Learned estimates of DFT results

Ba₄Al₂GeWO₁₂ (space group P4/m, No. 83), (210) facet | ML-r²SCAN | surface energy: 0.95 J/m²
amorphous As35Si10S33Te22 | ML-r2SCAN+D3 (remark: a learned potential made the glass) | formation energy: -0.13 eV/atom
PtIn₂ on top of Si(110) | ML-r²SCAN | interface energy: 0.77 J/m²
ZrSnO₄ (space group Cmmm, No. 65), Zr vacancy (V_Zr), at the allowed chemical potentials that minimize its formation energy | ML-r2SCAN+rVV10 with HSE06 band edges (remark: further charges may be stable) | formation energy with Fermi level in mid gap: 6.50 eV
Ti₅Cd₂Ge (space group I4/mmm, No. 139), (001) facet | ML-RPBE | adsorption energy of H by RPBE: -0.85 eV
TlFeV₂O₇ (space group P2₁/c, No. 14), (110) facet, from the bulk band edges | ML-r2SCAN+U | ionization potential: 7.43 eV
amorphous Si-Se-Ge-S-As (28 at.% Se, 27 at.% Ge, 12 at.% S and 4 at.% As, balance Si) | ML-HSE (remark: a learned potential made the glass) | estimated gap without tail states: 1.93 eV
CsRb₃Se₂ (space group Pmc2₁, No. 26), (010) facet, from the bulk band edges | ML-r2SCAN+rVV10 | ionization potential: 2.94 eV
SmCsSiS4 (space group Cmmm), iron atom occupying a samarium lattice site, growth conditions giving the lowest defect formation energy | ML-r2SCAN+rVV10 with HSE06 band edges (remark: further charges may be stable) | formation energy with Fermi level in mid gap: 1.05 eV
Y16Si21Sn3Pt8 (space group I-42m) | ML-r²SCAN | shear modulus: 55 GPa
amorphous silicon yttrium titanium strontium oxide (Si₀.₄₃Y₀.₂₈Ti₀.₁₄Sr₀.₁₅O₁.₇₁) | ML-r²SCAN (remark: a learned potential made the glass) | formation energy: -3.30 eV/atom
NbGa₃ on top of AlGaAs₂(110) | ML-r²SCAN | interface energy: 1.18 J/m²